| crystal | symmetry | functional | lowest plasmon excitation energy [eV] |
|---|---|---|---|
| TiMgCuSi | Immm, #71 | ML-DFT (r2SCAN) | 16.2 |
| Ca₃Sn₃Sb₁₂Ir₄Pt₄ | Cmce, #64 | ML-DFT (r2SCAN) | 15.8 |
| Sc₄Ni₅Al | P4/mmm, #123 | ML-DFT (r2SCAN) | 13.9 |
| V₄InC₃ | P6₃/mmc, #194 | ML-DFT (r2SCAN) | 12.9 |
| La₂Ir₂Cu | Immm, #71 | ML-DFT (r2SCAN) | 11.9 |
| YHf₂Rh₄Zn | R-3m, #166 | ML-DFT (r2SCAN) | 12.8 |
| Zr₄Zn | Cmce, #64 | ML-r2SCAN+rVV10 | 16.2 |
| Ac10Cu3Sb5Au2 | C2/m | ML-DFT (r2SCAN) | 11.4 |
| ZnSn₄Ga | P2, #3 | ML-DFT (r2SCAN) | 13.2 |
| Co₃AuN | P4/mmm, #123 | ML-r2SCAN+rVV10 | 14.1 |
| CuCr₃Se₆ | P6₃/mcm, #193 | ML-DFT (r2SCAN) | 19.9 |
| LaTiRh₂Ag | I-4m2, #119 | ML-DFT (r2SCAN) | 10.7 |
| CaPt₂B₂C | I4/mmm, #139 | ML-DFT (r2SCAN) | 15.7 |
| Sr₂ZnIn₃Co₃Ir₅Pd₄ | Amm2, #38 | ML-DFT (r2SCAN) | 12.6 |
| Y₄PtTe₃ | Cmcm, #63 | ML-r2SCAN+rVV10 | 15.0 |
| La2MgCo | P4/mmm | ML-DFT (r2SCAN) | 10.9 |
| Nb4InTc3B8 | Amm2 | ML-DFT (r2SCAN) | 22.5 |
| Zr₂WRu₃ | P-3m1, #164 | ML-DFT (r2SCAN) | 12.2 |
| Sr₂Al₂Y | C2/m, #12 | ML-DFT (r2SCAN) | 11.0 |
| Mn4Ga24HgSe3 | P4/mmm | ML-DFT (r2SCAN) | 14.6 |
| Ti₃AlP | Cmcm, #63 | ML-DFT (r2SCAN) | 18.3 |
| SrLaSn₂ | P4/mmm, #123 | ML-DFT (r2SCAN) | 12.0 |
| Ca₂Mg₂Si₃ | Cmcm, #63 | ML-DFT (r2SCAN) | 13.7 |
| NdTl3 | Pm-3m | ML-DFT (r2SCAN) | 11.0 |